Surrogate-model predictions

Within estimated r²SCAN+rVV10, Cmcm TiSi2(001) on top of P4_2/mmc PtS(101) (remark: this method failed a lab check: work of separation) is found to have a work of separation of 2.1 J/m².
Within estimated r²SCAN+rVV10, Ccce AuSn4(010) on top of Pm-3m Na3OCl(100) (remark: this method failed a lab check: work of separation) is found to have a work of separation of 1 J/m².